Estimates for ideal, clean interfaces

## CoPt(100)/Zr5Al3C(0001)
ML-predicted r2SCAN+rVV10 results
ideal work of separation: 4.4 J m⁻²